Estimated by a model fitted to DFT

| Formula | Method | Remark | Work of separation [J/m²] |
|---|---|---|---|
| P63/mmc C(0001) on Fm-3m GeTe(111) | surrogate r2SCAN+rVV10 | this method failed a lab check: work of separation | 0.28 |
| P4/mcc NbTe4(110) on P42/mcm AgTaF6(110) | surrogate r2SCAN+rVV10 | this method failed a lab check: work of separation | 0.27 |
| TaN (11−20) (ε-TaN structure)/Pt3Sn (111) interface | surrogate r2SCAN+rVV10 | this method has passed no lab check, and failed one on pairs that react | 1.46 |
| TiSi2 (010) (Fddd)/cubic SrF2 (110) | surrogate r2SCAN+rVV10 | this method failed a lab check: work of separation | 0.62 |
| Fm-3m InTe(111) on Fm-3m TaC(100) | surrogate r2SCAN+rVV10 | - | 0.96 |
| Fm-3m Na2O(111) on R-3m RbErO2(10-14) | surrogate r2SCAN+rVV10 | - | 0.57 |
| monoclinic MoO2 (100)/hexagonal Be (0001) | surrogate r2SCAN+rVV10 | - | 2.08 |
| P4/mmm FePd(101) on Pm-3m LuMg(111) | surrogate r2SCAN+rVV10 | - | 3.47 |
| R-3m RbPrSe2(0001) on P42/mnm TiO2(100) | surrogate r2SCAN+rVV10 | - | 0.39 |
| Fm-3m Cu(110) on P4/nmm LaSF(101) | surrogate r2SCAN+rVV10 | this method failed a lab check: work of separation | 1.2 |
| P63/mmc Zr2InN(0001) on P4/nmm PbClF(001) | surrogate r2SCAN+rVV10 | this method failed a lab check: work of separation | 1.57 |
| rhombohedral Sr2NBr (10-14)/tetragonal RbN3 (112) | surrogate r2SCAN+rVV10 | - | 0.48 |
| tetragonal HfH2 (101)/cubic YMg (100) | surrogate r2SCAN+rVV10 | - | 1.95 |
| orthorhombic TiGe2 (111)/orthorhombic LaInO3 (001) | surrogate r2SCAN+rVV10 | this method failed a lab check: work of separation | 1.43 |
| tetragonal TiGa3 (001)/hexagonal MoC (10-10) | surrogate r2SCAN+rVV10 | - | 4.15 |
| P42/n Zr3Si(110) on P-421c Pd4S(100) | surrogate r2SCAN+rVV10 | - | 4.77 |
| P63/mmc Hf(0001) on F-43m CdTe(111)B | surrogate r2SCAN+rVV10 | this method failed a lab check: work of separation | 2.22 |
| cubic InAs (110)/skutterudite IrAs3 (110) | surrogate r2SCAN+rVV10 | - | 1.45 |
| rhombohedral CdCN2 (01-12)/cubic TiNiSn (110) | surrogate r2SCAN+rVV10 | - | 1.64 |
| NaCl-type TbTe (100)/cubic RbBr (100) | surrogate r2SCAN+rVV10 | this method failed a lab check: work of separation | 0.27 |
| orthorhombic SrSnO3 (001)/orthorhombic CaZrO3 (100) | surrogate r2SCAN+rVV10 | - | 3.1 |
| Sr-ended SrVO3 (001) (cubic perovskite type)/Sr (001) interface | surrogate r2SCAN+rVV10 | this method has passed no lab check, and failed one on pairs that react | 0.88 |
| Sr-ended SrSnO3 (010) (orthorhombic perovskite type)/Cu3Au (111) interface | surrogate r2SCAN+rVV10 | this method failed a lab check: a work of adhesion's change between two substrates | 0.91 |
| trigonal CaI2 (0001)/cubic AlSb (111)A | surrogate r2SCAN+rVV10 | - | 0.18 |
| Ibam Ti6Ge5(010) on P63/mmc Mg(10-10) | surrogate r2SCAN+rVV10 | - | 1.72 |
| rhombohedral BaSnF6 (10-10)/cubic Cs2PbCl6 (100) | surrogate r2SCAN+rVV10 | - | 0.36 |
| hexagonal AuSn (0001)/trigonal CaI2 (0001) | surrogate r2SCAN+rVV10 | this method failed a lab check: work of separation | 0.28 |
| Pm-3m HoRh(110) on P21/m HfSe3(001) | surrogate r2SCAN+rVV10 | this method failed a lab check: work of separation | 1.8 |
| P42/mnm MgSb2O6(001) on F-43m TbNiSb(110) | surrogate r2SCAN+rVV10 | - | 3.04 |
| bct In (110)/tetragonal SrMoO4 (001) | surrogate r2SCAN+rVV10 | this method failed a lab check: work of separation | 0.36 |
| AlB2-type ThNi2 (10-10)/Chevrel-phase Mo3Te4 (11-20) | surrogate r2SCAN+rVV10 | - | 1.94 |
| B-ended AlB2 (0001) (aluminium diboride type)/Pb (001) interface | surrogate r2SCAN+rVV10 | this method has passed no lab check, and failed one on pairs that react | 1.25 |